Q: What does ML-r2SCAN meta-GGA give for CuAlMo2O8(100) (space group No. 15)?
A: The valence band maximum below the vacuum level is 5.32 eV.

Q: What does ML-r²SCAN+U give for CuSbF5(11-1) (space group No. 15)?
A: The valence band maximum below the vacuum level is 7.73 eV.

Task: estimate the ML-r²SCAN+rVV10 result for Ba3GeS5(011) (space group No. 62).
Answer: valence band maximum below the vacuum level 4.28 eV

Q: What does ML-r²SCAN+rVV10 give for the (0001) surface of Be2Bi2Se5 (space group P-3m1)?
A: The valence band maximum below the vacuum level is 5.84 eV.

Q: What does ML-r2SCAN meta-GGA give for the (001) surface of Ba23SnMo8O48 (space group P1)?
A: The valence band maximum below the vacuum level is 2.74 eV.

Task: estimate the ML-r2SCAN meta-GGA result for the (221) surface of ScAlSiO5 (space group Pmma).
Answer: valence band maximum below the vacuum level 7.12 eV

Q: What does ML-r2SCAN meta-GGA give for InGdN2(101) (space group No. 137)?
A: The valence band maximum below the vacuum level is 3.91 eV.

Task: estimate the ML-r²SCAN+U+rVV10 result for BaFeF5(001) (space group No. 14).
Answer: valence band maximum below the vacuum level 7.89 eV

Q: What does ML-r2SCAN meta-GGA give for the (110) surface of Rb2SrP4O12 (space group I-4)?
A: The valence band maximum below the vacuum level is 6.52 eV.

Q: What does ML-r²SCAN+rVV10 give for La2SnO4(012) (space group No. 4)?
A: The valence band maximum below the vacuum level is 4.38 eV.

Q: What does ML-r2SCAN meta-GGA give for Sr12Sc2Ta3GaO24(131) (space group No. 36)?
A: The valence band maximum below the vacuum level is 4.03 eV.

Q: What does ML-r2SCAN meta-GGA give for B6SiTe3S20(100) (space group No. 65)?
A: The valence band maximum below the vacuum level is 5.80 eV.